Output of a DFT surrogate for possibly hypothetical materials (not simulated directly):

ML-HSE06 + SOC gives In0.375Ga0.625As/In0.4375Ga0.5625P on GaAs(001) (remark: this method failed a lab check) an electron barrier from the first layer into the second of 0.54 eV.
ML-HSE predicts that Li_Ca in trigonal intermetallic CaMg2Bi2 (P-3m1) (remark: further charges may be stable) has a transition level above valence band (0/-1) of 0.00 eV.
an ML model of a dielectric-dependent hybrid + SOC gives a β-Al0.5In0.25Ga1.25O3/β-AlIn0.25Ga0.75O3 heterostructure, pseudomorphic on β-Al0.5Ga1.5O3(001) (remark: this method failed a lab check) an electron barrier from the first layer into the second of 0.35 eV.
ML-r²SCAN gives the (110) surface of NaLaTa2O7 (P4122) (from the bulk band edges) an ionization potential of 6.22 eV.